These calculated values have been blurred a little, so none is exact.

Checked the approximate HSE06 top of the highest hop in which the guest moves for Be migration by the vacancy mechanism in InP (F-43m, zinc-blende, on In's site, paired with a vacancy of In, charge -4) (remark: The guest and the vacancy have formal charges of one sign, so they may repel, and be kept together only by the definition) and got about 1.9 eV.
The top of the highest hop in which the guest moves for the Zn–vacancy pair moving on the Sc sublattice in bixbyite scandium oxide (Ia-3, No. 206, 4- charge state) (remark: The guest and the vacancy have formal charges of one sign, so they may repel, and be kept together only by the definition), according to approximate r2SCAN, is about 1.24 eV.
Property: top of the highest hop in which the guest moves; system: the Ru–vacancy pair moving on the Rh sublattice in fcc rhodium (Fm-3m, No. 225); approximate r2SCAN value: 2.34 eV.
If approximate HSE06 is used for the S–vacancy pair moving on the O sublattice in polar orthorhombic hafnium oxide (Pca21, No. 29, neutral charge state) (remark: At the highest saddle the closed shell isn't the lowest electronic state), the resulting top of the highest hop in which the guest moves is 1.90 eV.
The entry for the Zn–vacancy pair moving on the La sublattice in hexagonal lanthanum oxide (P-3m1, No. 164, 4- charge state) (remark: The guest and the vacancy have formal charges of one sign, so they may repel, and be kept together only by the definition) records the approximate HSE06 top of the highest hop in which the guest moves as about 0.7 eV.
The approximate r2SCAN functional places the top of the highest hop in which the guest moves for the In–vacancy pair moving on the Zr sublattice in rocksalt zirconium nitride (Fm-3m, No. 225) at 1.70 eV.
Question: For F migration by the vacancy mechanism in SiO2 (P3221, α-quartz, on O's site, paired with a vacancy of O, charge +1) (remark: r2SCAN's barrier changed by +0.31 eV from the smaller supercell to the larger, so it may not be converged in the cell's size; The r2SCAN search in 72 sites also met a path whose top is at only about 4.1 eV; At the highest saddle the closed shell isn't the lowest electronic state), what is the top of the highest hop in which the guest moves in approximate HSE06? Answer: 5.17 eV.
Question: For the Sb–vacancy pair moving on the C sublattice in diamond-cubic carbon (Fd-3m, No. 227, 1- charge state) (remark: r2SCAN's barrier changed by -0.91 eV from the smaller supercell to the larger, so it may not be converged in the cell's size), what is the top of the highest hop in which the guest moves in approximate HSE06? Answer: 9.7 eV.
The short answer is that the approximate r2SCAN top of the highest hop in which the guest moves for N migration by the vacancy mechanism in MgO (Fm-3m, rock-salt, on O's site, paired with a vacancy of O, charge -1) is about 5.60 eV.
Question: For N migration by the vacancy mechanism in Al2O3 (C2/m, θ-phase, on O's site, paired with a vacancy of O, charge -1) (remark: At the highest saddle the closed shell isn't the lowest electronic state), what is the top of the highest hop in which the guest moves in approximate r2SCAN? Answer: 3.9 eV.
